Rough figures, taken from calculations and perturbed at random.

Here the conduction-band edge of La₀.₅Y₀.₅GaO₃ above that of NaTaO₃ for NaTaO₃/LaₓY₁₋ₓGaO₃ (x = 0.5) (substrate: SrTiO₃(001)) (remark: this method failed a lab check: barrier for electrons) is given by approximate dielectric-dependent hybrid + spin-orbit coupling as about 1.6 eV.
For the binding energy Eb (positive if bound) for neutral defects of a pair made of As at the N position and a N-site vacancy in wurtzite GaN, approximate HSE yields 1.23 eV.
The approximate r²SCAN value of the binding energy between a solute atom and a vacancy (positive if favourable) for vacancy-mediated Mg diffusion on the Ta sublattice in bcc Ta is about 0.2 eV.
The approximate HSE06 + spin-orbit coupling number for the segregation energy relative to the bulk of Si-site Al at the junction of amorphous Ti₀.₅₀(Si,Ge)0.50 with Si₀.₅Ge₀.₅ (wide sample no. 6, plane 2, site no. 3, local environment: 2 Ge, 2 Si) is about -0.6 eV.
As for vacancy-mediated Au diffusion on the Rh sublattice in fcc Rh, the diffusional activation energy with approximate r²SCAN comes out at about 3.0 eV.
For a pair made of Hf at the La position and an O-site vacancy in hexagonal La₂O₃ (#164) (remark: a level of Hf_La(0) may be missing), we find the approximate HSE binding energy Eb (positive if bound) for neutral defects to be about 0.11 eV.
Checked the approximate r²SCAN three-dimensional migration energy for Ptᵢ migration in bixbyite Sc₂O₃ (charge state +2) and got about 1.1 eV.
Evaluating the migration barrier in the (0 0 1) plane for Pᵢ migration in hexagonal La₂O₃ (charge state +5) (remark: The lowest form's or the saddle's largest moves, in the smaller cell and then in HSE06, add up to over 0.8 Å, so HSE06's value is less sure) with approximate r²SCAN gives about 2.57 eV.
With the approximate r2SCAN (VASP, relaxed) functional, the segregation energy relative to the bulk for B for Si in the film (site 2, with 3 Ti and 2 Si as neighbours) at a contact of amorphous Ti0.33Si0.67 on Si, sample 3 works out to -0.7 eV.
System: an interstitial H atom at the Si₀.₅Ge₀.₅-on-Si(001) interface (sheet concentration of 1.69×10¹⁴ atoms/cm²) (remark: the alloy is an ordered stand-in); functional: approximate r²SCAN; relative solute energy in bulk Si₀.₅Ge₀.₅ (solute in bulk Si taken as zero): about 0.06 eV.
The binding energy Eb (positive if bound) for neutral defects obtained with approximate HSE for a pair made of B at the Si position and a C-on-Si antisite defect in 3C-SiC is 0.8 eV.
This section concerns La on Zr's site next to interstitial H in ZrSiO4 (I41/amd), whose binding energy Eb (positive if bound) for La_Zr′ + Hᵢ′ -> (La_Zr-Hᵢ)′′ in approximate PBE0 is about -0.16 eV.
The three-dimensional migration energy that approximate HSE assigns to Nᵢ migration in diamond-cubic C (charge state 0, unpaired electrons: 1) is 2.3 eV.
The approximate HSE number for the three-dimensional migration energy of Coᵢ migration in fluorite-type CaF₂ (charge state +1, unpaired electrons: 2) is 1.71 eV.
Approximate r2SCAN+rVV10 with HSE06 band edges predicts the conduction-band edge of GaAs above that of Ca₂V₂O₇ for triclinic Ca₂V₂O₇ (001) with a cubic GaAs (110) overlayer to be about 0.56 eV.
Within the approximate r²SCAN approximation, the E_seg,min for Ru alloyed with S (T = 650 K) takes the value -2.0 eV.
Evaluating the energy of segregation from the germanium interior to the interface for GaAs on Ge(110) with Be incorporated on Ge sites at the interface (sheet concentration of 1.46×10¹⁴ atoms/cm²) with approximate r²SCAN gives -0.2 eV.
The approximate r²SCAN data give the binding energy between a solute atom and a vacancy (positive if favourable) for vacancy-mediated Ti diffusion on the Ru sublattice in hcp Ru as about 0.12 eV.
